Li2S (110) on top of Cu (100) by ML-r2SCAN+rVV10 (remark: this method failed a lab check) -> work of separation 1.21 J/m²
CeO2 (111) on top of Hf5Te4 (110) by ML-r2SCAN+rVV10 (remark: this method failed a lab check) -> work of separation 1.55 J/m²
RhSi (100) on top of WB2 (10-12) by ML-r2SCAN+rVV10 (remark: this method failed a lab check) -> work of separation 3.11 J/m²
NdTe (100) on top of Cs2P3 (111), coincidence cell 2 by ML-r2SCAN+rVV10 (remark: this method failed a lab check) -> work of separation 0.38 J/m²
rhombohedral Al2O3 (0001) on top of NaCl (100) by ML-r2SCAN+rVV10 (remark: this method failed a lab check) -> work of separation 0.95 J/m²
bcc W (110) on top of PbSe (100) by ML-r2SCAN+rVV10 (remark: this method failed a lab check) -> work of separation 2.25 J/m²
Pd2Ge (10-10) on top of Mg2SiO4 (100) by ML-r2SCAN+rVV10 (remark: this method failed a lab check) -> work of separation 1.08 J/m²
Ru (0001) on top of BaTe3 (101) by ML-r2SCAN+rVV10 (remark: this method failed a lab check) -> work of separation 2.29 J/m²
NbSi2 (10-10) on top of Y2SiO5 (20-1) by ML-r2SCAN+rVV10 (remark: this method failed a lab check) -> work of separation 1.58 J/m²
TbTe (100) on top of Ti6Ge5 (011) by ML-r2SCAN+rVV10 (remark: this method failed a lab check) -> work of separation 1.58 J/m²
hexagonal NbN (10-10) on top of VNi3 (001) by ML-r2SCAN+rVV10 (remark: this method failed a lab check) -> work of separation 4.15 J/m²
Pm-3m ScPt(111) on Pnma NdRhO3(100) by ML-r2SCAN+rVV10 (remark: this method failed a lab check) -> work of separation 3.70 J/m²
NaBr (100) on top of Ba2ZnSb2 (110) by ML-r2SCAN+rVV10 (remark: this method failed a lab check) -> work of separation 0.34 J/m²
cubic ZrO2 (110) on top of ZrGeTe4 (010), coincidence cell 2 by ML-r2SCAN+rVV10 (remark: this method failed a lab check) -> work of separation 0.38 J/m²
PtIn2 (110) on top of BiNbO4 (010) by ML-r2SCAN+rVV10 (remark: this method failed a lab check) -> work of separation 0.62 J/m²
NbAs (001) on top of AlInP2 (001) [zincblende (100)] by ML-r2SCAN+rVV10 (remark: this method failed a lab check) -> work of separation 2.64 J/m²
BiCuS2 (001) on top of LaYO3 (110) by ML-r2SCAN+rVV10 (remark: this method failed a lab check) -> work of separation 0.99 J/m²
Mg (10-10) on top of Pt3Ge2 (001) by ML-r2SCAN+rVV10 (remark: this method failed a lab check) -> work of separation 2.42 J/m²
CsN3 (112) on top of Rb3AuO (110) by ML-r2SCAN+rVV10 (remark: this method failed a lab check) -> work of separation 0.43 J/m²
CaI2 (0001) on top of C-type Pr2O3 (110) by ML-r2SCAN+rVV10 (remark: this method failed a lab check) -> work of separation 0.25 J/m²
I4/mmm In(101) on Pnma LaBO3(100) by ML-r2SCAN+rVV10 (remark: this method failed a lab check) -> work of separation 0.62 J/m²
Zn2SnO4 (100) [spinel (110)] on top of YF3 (101) by ML-r2SCAN+rVV10 (remark: this method failed a lab check) -> work of separation 1.09 J/m²
Pnma LaRhO3(100) on Fm-3m Co2FeAl(110) by ML-r2SCAN+rVV10 (remark: this method failed a lab check) -> work of separation 3.08 J/m²
KCl (110) on top of RbBr (110) by ML-r2SCAN+rVV10 (remark: this method failed a lab check) -> work of separation 0.31 J/m²